Crystal	Method	Remark	Modulus of elasticity in tension [GPa]
glassy Al0.4Si0.25B0.22La0.13OxNy (N/(N+O) = 0.48)	ML-r2SCAN+rVV10	a learned potential made the glass	131
glassy Zr0.9Sr0.1OxNy (N/(N+O) = 0.19)	ML-r2SCAN+rVV10	a learned potential made the glass	131
glassy Hf0.65La0.19Sr0.16O1.745	ML-r2SCAN+rVV10	a learned potential made the glass	109
amorphous Al63Si30Ti7 oxide	ML-r2SCAN+rVV10	a learned potential made the glass	117
amorphous Si77Y13Al10 oxide	ML-r2SCAN+rVV10	a learned potential made the glass	72
amorphous Sn60Mg25K8La7 oxide	ML-r2SCAN+rVV10	a learned potential made the glass	111
amorphous Ti41Al36Ta23 oxide	ML-r2SCAN+rVV10	a learned potential made the glass	123
amorphous C74Si26 oxide	ML-r2SCAN+rVV10	a learned potential made the glass	38.5
melt-quenched amorphous Co51Si27Zr22	ML-r2SCAN	a learned potential made the glass; the modulus is about 15% above a fully relaxed glass's	162
glassy Zr0.74Ta0.26O2.13	ML-r2SCAN+rVV10	a learned potential made the glass	128
glassy Se27Te44Ti29	ML-r2SCAN+rVV10	a learned potential made the glass	30.0
glassy Se84Te16	ML-r2SCAN+rVV10	a learned potential made the glass	13.1
amorphous S72Si28 oxide	ML-r2SCAN+rVV10	a learned potential made the glass	44.7
glassy Si0.56Al0.25Zr0.19OxNy (N/(N+O) = 0.83)	ML-r2SCAN+rVV10	a learned potential made the glass	201
glassy P13Se17Zr70	ML-r2SCAN	a learned potential made the glass; the modulus is about 15% above a fully relaxed glass's	105
amorphous Sb25Te27Se15S33	ML-r2SCAN+rVV10	a learned potential made the glass	19.7